crystal & space group & case & method & ionisation energy [eV] \\
\hline
Ca4 Mn2 O13 W3 & P1, No. 1 & (001) surface plane & ML-r2SCAN+U & 3.27 \\